Estimated by a model fitted to DFT

Q: What does surrogate r2SCAN+rVV10 give for the Ca$_2$SiO$_4$(100)/BiSe$_2$(100) interface?
A: The interfacial work of separation is 0.7 J m⁻².

Q: What does surrogate r2SCAN+rVV10 give for the PtIn$_2$(111)/PrPt$_2$(100) interface?
A: The interfacial work of separation is 2.4 J m⁻².